Crystal & Symmetry & Functional & Remark & Result \\
\hline
HgCuCrF$_6$ & C2/c & ML-r2SCAN+U shifted to the HSE06 gap & - & birefringence at 589 nm 0.08 \\
Gd$_4$CoIr$_7$Rh$_2$ & Fm$\bar{3}$m & ML-r2SCAN meta-GGA & - & density 15 g/cm³ \\
CrNiAg2 & P4/mmm & ML-r2SCAN meta-GGA & - & states at the Fermi level 0.44 per eV per atom \\
Cd(VO)$_2$(PO$_4$)$_2$ & Fdd2 & ML-r2SCAN+U & - & Curie Weiss temperature 6 K \\
AgReF6 & R-3 & ML-r2SCAN shifted to the HSE06 gap & - & birefringence at 589 nm 0.4 \\
CaZnMnO$_4$ & Imma & ML-HSE06 hybrid DFT & - & electronic polarisability 10 Å³ per formula unit \\
Na$_2$Zr$_3$Bi$_2$O$_{10}$ & P$\bar{1}$ & ML-r2SCAN shifted to the HSE06 gap & - & direct absorption at 589 nm 0 per μm \\
K$_2$ZnI$_2$Cl$_2$ & I4/mmm & ML-r2SCAN + SOC & - & r2SCAN gap with the coupling 2.9 eV \\
Ba$_2$MnTiO$_6$ & P4/mmm & ML-r2SCAN+U & - & vibrational free energy (1000 K) -245 meV/atom \\
ZnBiGaTeS3 & P1 & ML-r2SCAN+rVV10 and r2SCAN & - & largest harvesting figure 2.2 GPa \\
CrFeMo$_2$P$_2$O$_{14}$ & C2/c & ML-r2SCAN+U and HSE06 & - & reflectance below the gap 0.10 \\
Zr$_3$Ag$_9$B$_4$Ru & P1 & ML-r2SCAN meta-GGA & - & reflectance (550 nm) 54 % \\
IrO$_2$(SO$_4$) & P2$_1$/c & ML-HSE06+D3 & - & net magnetic moment 0.00 μB/atom \\
Y$_6$Mg$_3$OsRu$_2$Rh$_6$ & P1 & ML-r2SCAN meta-GGA & - & elastic constant (C13) 92 GPa \\
tetragonal ZnGa$_2$S$_4$ (100)/tetragonal TlInSe$_2$ (100), fit 2 & - & ML-r2SCAN+rVV10 with HSE06 band edges & - & conduction offset (film less substrate) 1.0 eV \\
ScAu$_2$Zn & I4/mmm & ML-r2SCAN meta-GGA & - & daylight through a 10 nm film 35 % \\
MoMnSi$_4$ & C2/m & ML-r2SCAN meta-GGA & - & lowest plasma frequency 1.7 eV \\
ErAl$_9$Co$_2$ & Pm & ML-r2SCAN meta-GGA & - & permittivity at 633 nm (ε1) 2 \\
SrBi$_2$Se$_4$ & Pnma & ML-HSE06 hybrid DFT & - & predicted least direct gap with spin-orbit coupling 0.9 eV \\
LiMgAl & Fddd & ML-r2SCAN meta-GGA & - & reflectance (550 nm) 75 % \\
Li3ZrAg4S4O & I-4 & ML-r2SCAN meta-GGA & - & Debye temperature 237 K \\
ZrCuIn$_2$ & Cmcm & ML-r2SCAN meta-GGA & - & universal anisotropy index 0.7 \\
Cu$_3$Au (111) on top of Mo$_2$C (101) & - & ML-r2SCAN+rVV10 & this method failed a lab check & work of adhesion (at most twice the metal's surface energy) 3.2 J/m² \\
RbLuHgS$_3$ & Cmcm & ML-r2SCAN+rVV10 shifted to the HSE06 gap & - & refractive index at long wavelengths 2.3 \\
FeSi$_6$S$_{12}$ & C2/m & ML-r2SCAN meta-GGA & - & log moment slope with log volume 0.0 \\
LuCu$_6$O$_8$Br & Fm$\bar{3}$m & ML-r2SCAN meta-GGA & - & spin polarisation at Fermi level 99 % \\
Ge$_{14}$H$_{15}$ClN$_2$OPd & P$\bar{1}$ & ML-r2SCAN+rVV10 & - & distance to the next conduction band 0.2 eV \\
Hf$_3$CuGa$_3$ & C2/m & ML-r2SCAN meta-GGA & - & permittivity at 633 nm (ε1) 1 \\
Hf2WN4 & P-1 & ML-HSE06 hybrid DFT & - & volume 12 Å³/atom \\
cubic Sc$_2$O$_3$ (110)/α-Bi$_2$Ti$_4$O$_{11}$ (100) interface & - & ML-r2SCAN+rVV10 & - & shortest distance across 2.0 Å \\
Mn$_3$TiO$_8$ & R$\bar{3}$m & ML-r2SCAN+U+rVV10 & - & Curie Weiss temperature 55 K \\
BiRhReO6 & P4mm & ML-r2SCAN+rVV10 & - & magnetisation 0.01 T \\